# Machine-learning estimates for real and hypothetical materials (not calculations)

Calculations on Nd2Zr3Sc3Co2Ge8Au [Pmmn] with ML-r2SCAN+rVV10 (remark: 4f moments left out) yield a maximum atomic magnetic moment μ_max of 0.9 μB.

With ML-r2SCAN, we obtain for Cr2Ag2Zn15 [R-3m] a smallest principal Drude plasma energy ħω_p of 3.6 eV.

With ML-r2SCAN+U+rVV10, we obtain for rhombohedral Co₃H₄P₂O₈ [R-3m] a maximum atomic magnetic moment μ_max of 2.7 μB.

With ML-r2SCAN, we obtain for monoclinic Hf₂K₅F₁₃ [C2/m] an estimated lowest direct bandgap including spin-orbit interaction of 7.5 eV.